Machine-learning estimates, not calculations

LaNbO₄ (010) (C2/c) covered by SrO (100) (Fm-3m) / ML-estimated r²SCAN+rVV10 / work of separation 0.67 J/m2
Ni₃P (110) (I-4) covered by Ti (0001) (P6₃/mmc) / ML-estimated r²SCAN+rVV10 / work of separation 4.34 J/m2
Fm-3m Al(100) on P-6m2 ZrTe(11-20) / ML-estimated r²SCAN+rVV10 / work of separation 1.49 J/m2
LiI (100) (Fm-3m) covered by SrZrO₃ (110) (Pm-3m) / ML-estimated r²SCAN+rVV10 / work of separation 0.65 J/m2
CaCl₂ (110) (Pnnm) covered by BeSiN₂ (100) (Pna2₁) / ML-estimated r²SCAN+rVV10 / work of separation 1.17 J/m2
film of CuAu (101) on NaTaO₃ (010) / ML-estimated r²SCAN+rVV10 (remark: this method failed a lab check: a work of adhesion's change between two substrates) / work of separation 0.63 J/m2
WTe₂ (001) (Pmn2₁) covered by Ta₅Si₃ (101) (I4/mcm) / ML-estimated r²SCAN+rVV10 / work of separation 1.5 J/m2
Pna21 CdP2(010) on Fm-3m SrO(100) / ML-estimated r²SCAN+rVV10 / work of separation 0.54 J/m2
K₂SO₄ (100) (Pnma) covered by Ba₂MgWO₆ (111) (Fm-3m) / ML-estimated r²SCAN+rVV10 / work of separation 1 J/m2
Si (111) (Fd-3m) covered by YP (100) (Fm-3m) / ML-estimated r²SCAN+rVV10 (remark: this method failed a lab check: work of separation) / work of separation 1.36 J/m2
Pt(001) on HfC(001) (rock salt structure) / ML-estimated r²SCAN+rVV10 (remark: this method has passed no lab check, and failed one on pairs that react) / work of separation 3.96 J/m2
P63/mmc Zn(0001) on P-31c Ti6O(10-10) / ML-estimated r²SCAN+rVV10 / work of separation 3.26 J/m2
BaGeF₆ (01-12) (R-3m) covered by NiBr₂ (0001) (R-3m) / ML-estimated r²SCAN+rVV10 / work of separation 0.15 J/m2
film of Pd (111) on ZnTiO₃ (10−14) / ML-estimated r²SCAN+rVV10 (remark: this method failed a lab check: a work of adhesion's change between two substrates) / work of separation 1.22 J/m2
Pr₂O₂S (0001) (P-3m1) covered by Ti₂O (01-11) (P-3m1) / ML-estimated r²SCAN+rVV10 (remark: this method failed a lab check: work of separation) / work of separation 1.61 J/m2
HfRu (110) (Pm-3m) covered by C (0001) (P6₃/mmc) / ML-estimated r²SCAN+rVV10 / work of separation 1.01 J/m2